Surrogate-model predictions

formula	method	remark	interfacial work of separation [J/m2]
hexagonal La(0001) deposited on ZrSi(111)	ML-r2SCAN+rVV10	-	2.39
RbNdSe2(0001) deposited on Fe2O3(0001)	ML-r2SCAN+rVV10	-	0.75
InGaP2(100) [zincblende (110)] deposited on BaB2Se6(001)	ML-r2SCAN+rVV10	-	0.29
Ti2AlC(0001) deposited on ThTe(111)	ML-r2SCAN+rVV10	-	2.61
NbAu2(11-20) deposited on WC(11-20)	ML-r2SCAN+rVV10	-	4.36
Ti5Si3(0001) deposited on FePt(100)	ML-r2SCAN+rVV10	-	4.52
Pnma Ni2Si(001) on Pm-3m RuAl(110)	ML-r2SCAN+rVV10	-	3.95
CaPtO3(010) deposited on RbLaO2(0001)	ML-r2SCAN+rVV10	-	1.06
Cmmm Nb5B6(010) on Fm-3m LiH(100)	ML-r2SCAN+rVV10	this method failed a lab check: work of separation	1.52
SrRuO3(010) deposited on Pd7Se2(001)	ML-r2SCAN+rVV10	-	1.98
Mg2SiO4(101) deposited on ZnSe(100)	ML-r2SCAN+rVV10	-	1.4
Pm-3m ScPt3(100) on Pmn21 AgCu2PS4(010)	ML-r2SCAN+rVV10	this method failed a lab check: work of separation	1.82
HfN(100) deposited on Na(100)	ML-r2SCAN+rVV10	-	0.58
TiN(001) deposited on TiSi2(001) (C54 structure)	ML-r2SCAN+rVV10	this method has passed no lab check, and failed one on pairs that react	1.94
Cmcm TiSi2(001) on C2/m Nb6C5(021)	ML-r2SCAN+rVV10	-	2.87
Pm-3m FeNi3(100) on P63/mmc Ti2AlN(0001)	ML-r2SCAN+rVV10	-	5.9
Ir(110) deposited on Fe(110)	ML-r2SCAN+rVV10	-	5.12
P63/mmc Nd(0001) on R-3m RbLuS2(0001)	ML-r2SCAN+rVV10	this method failed a lab check: work of separation	0.26
ZrSi2(010) deposited on MnGa(001)	ML-r2SCAN+rVV10	-	3.66
Ba(110) deposited on RhSi(110) (FeSi structure)	ML-r2SCAN+rVV10	this method has passed no lab check, and failed one on pairs that react	2.07
Ba2PCl(10-14) deposited on BeO(11-20)	ML-r2SCAN+rVV10	-	0.58
In(101) deposited on SrF2(111) (fluorite structure)	ML-r2SCAN+rVV10	this method failed a lab check: a work of adhesion's change between two substrates	0.27
CaAgAs(10-10) deposited on SrMg2N2(0001)	ML-r2SCAN+rVV10	-	1.19
Fm-3m PbS(100) on P-3m1 CaMg2Bi2(0001)	ML-r2SCAN+rVV10	-	0.82